Q: What does ML-r2SCAN+rVV10 with HSE06 band edges give for the B6P(01-12)/Li2O(111) heterojunction?
A: The valence band step from Li2O to B6P is 1.02 eV.

Task: estimate the ML-r2SCAN+rVV10 with HSE06 band edges result for the Mg3Nb6O11(0001)/AgCl(100) heterojunction.
Answer: valence band step from AgCl to Mg3Nb6O11 1.60 eV

Task: estimate the ML-r2SCAN+rVV10 with HSE06 band edges result for the KHoS2(0001)/MoSe2(0001) heterojunction (remark: 4f levels left out).
Answer: valence band step from MoSe2 to KHoS2 0.86 eV

Task: estimate the ML-r2SCAN+rVV10 with HSE06 band edges result for the InSe(0001) (P63/mmc)/MgTiO3(0001) heterojunction, lattice match 2.
Answer: valence band step from MgTiO3 to InSe 0.98 eV

Task: estimate the ML-r2SCAN+rVV10 with HSE06 band edges result for the trigonal GeO2(10-10)/InAs(110) heterojunction.
Answer: valence band step from InAs to GeO2 -3.18 eV

Task: estimate the ML-r2SCAN+rVV10 with HSE06 band edges result for the KCl(100)/OsAs2(101) heterojunction.
Answer: valence band step from OsAs2 to KCl -3.20 eV

Q: What does ML-r2SCAN+rVV10 with HSE06 band edges give for the AlGaN2(010) [wurtzite (10-10)]/CuInSe2(101) heterojunction?
A: The valence band step from CuInSe2 to AlGaN2 is -1.52 eV.

Q: What does ML-r2SCAN+rVV10 with HSE06 band edges give for the ZnF2(100)/BaTiF6(10-10) heterojunction?
A: The valence band step from BaTiF6 to ZnF2 is 0.91 eV.

Q: What does ML-r2SCAN+rVV10 with HSE06 band edges give for the hexagonal BN(0001)/Zr3GeO8(101) heterojunction?
A: The valence band step from Zr3GeO8 to BN is 0.45 eV.

Task: estimate the ML-r2SCAN+rVV10 with HSE06 band edges result for the MgF2(100)/Ga2AsP(100) [zincblende (110)] heterojunction, lattice match 2.
Answer: valence band step from Ga2AsP to MgF2 -6.48 eV

Task: estimate the ML-r2SCAN+rVV10 with HSE06 band edges result for the Ag3PS4(110)/SrIn2O4(100) heterojunction.
Answer: valence band step from SrIn2O4 to Ag3PS4 1.37 eV

Task: estimate the ML-r2SCAN+rVV10 with HSE06 band edges result for the ZnAl2S4(111)/WS2(0001) heterojunction.
Answer: valence band step from WS2 to ZnAl2S4 0.13 eV

Q: What does ML-r2SCAN+rVV10 with HSE06 band edges give for Cmc21 Al4CO4(010) on F-43m InP(100)?
A: The valence band step from InP to Al4CO4 is -2.39 eV.

Task: estimate the ML-r2SCAN+rVV10 with HSE06 band edges result for the AlF3(0001)/CeO2(110) heterojunction.
Answer: valence band step from CeO2 to AlF3 -5.03 eV

Task: estimate the ML-r2SCAN+rVV10 with HSE06 band edges result for Fm-3m KCl(110) on Fm-3m SrTe(100).
Answer: valence band step from SrTe to KCl -3.61 eV

Task: estimate the ML-r2SCAN+rVV10 with HSE06 band edges result for the ZnF2(110)/SiS2(100) heterojunction.
Answer: valence band step from SiS2 to ZnF2 -3.23 eV

Task: estimate the ML-r2SCAN+rVV10 with HSE06 band edges result for P4/nmm NdOCl(001) on P-6m2 InSe(0001) (remark: 4f levels left out).
Answer: valence band step from InSe to NdOCl -2.32 eV

Task: estimate the ML-r2SCAN+rVV10 with HSE06 band edges result for R-3m MgCN2(01-12) on Imma SiB3(100).
Answer: valence band step from SiB3 to MgCN2 -1.72 eV

Task: estimate the ML-r2SCAN+rVV10 with HSE06 band edges result for the Ge(110)/HgSnAs2(110) (I-42d) heterojunction.
Answer: valence band step from HgSnAs2 to Ge 0.27 eV

Q: What does ML-r2SCAN+rVV10 with HSE06 band edges give for the Zn3Mo2O9(10-2)/CaSe(100) heterojunction, lattice match 2?
A: The valence band step from CaSe to Zn3Mo2O9 is -2.18 eV.

Task: estimate the ML-r2SCAN+rVV10 with HSE06 band edges result for the InSe(0001) (P63/mmc)/AlTaO4(001) heterojunction.
Answer: valence band step from AlTaO4 to InSe 3.20 eV

Q: What does ML-r2SCAN+rVV10 with HSE06 band edges give for Pmc21 AlGaN2(100) [wurtzite (11-20)] on P21/m HfSe3(10-1)?
A: The valence band step from HfSe3 to AlGaN2 is -1.64 eV.

Task: estimate the ML-r2SCAN+rVV10 with HSE06 band edges result for the BaTe3(001)/AlInP2(100) [zincblende (110)] heterojunction, lattice match 3.
Answer: valence band step from AlInP2 to BaTe3 -0.05 eV

Task: estimate the ML-r2SCAN+rVV10 with HSE06 band edges result for the MgGeP2(110)/MgS(100) heterojunction.
Answer: valence band step from MgS to MgGeP2 1.25 eV

Task: estimate the ML-r2SCAN+rVV10 with HSE06 band edges result for Fm-3m CaSe(100) on I4/mmm K2HgO2(001).
Answer: valence band step from K2HgO2 to CaSe 1.80 eV

Task: estimate the ML-r2SCAN+rVV10 with HSE06 band edges result for Fm-3m PbF2(110) on I4/mmm Sr4As2O(001).
Answer: valence band step from Sr4As2O to PbF2 -3.44 eV

Q: What does ML-r2SCAN+rVV10 with HSE06 band edges give for the cubic CdS(100)/cubic LaAlO3(100) heterojunction, lattice match 3?
A: The valence band step from LaAlO3 to CdS is 1.17 eV.

Q: What does ML-r2SCAN+rVV10 with HSE06 band edges give for the KAlF4(001)/CdZnTe2(001) [zincblende (100)] heterojunction?
A: The valence band step from CdZnTe2 to KAlF4 is -4.22 eV.

Task: estimate the ML-r2SCAN+rVV10 with HSE06 band edges result for the Ge(111)/IrF3(11-20) heterojunction.
Answer: valence band step from IrF3 to Ge 0.85 eV

Q: What does ML-r2SCAN+rVV10 with HSE06 band edges give for the BAs(110)/InGaO3(0001) heterojunction?
A: The valence band step from InGaO3 to BAs is 3.27 eV.

Task: estimate the ML-r2SCAN+rVV10 with HSE06 band edges result for the Ag2O3(010)/MgAs4(100) heterojunction, lattice match 2.
Answer: valence band step from MgAs4 to Ag2O3 -1.15 eV

Task: estimate the ML-r2SCAN+rVV10 with HSE06 band edges result for the CaCd2As2(0001)/PbS(100) heterojunction, lattice match 3.
Answer: valence band step from PbS to CaCd2As2 0.45 eV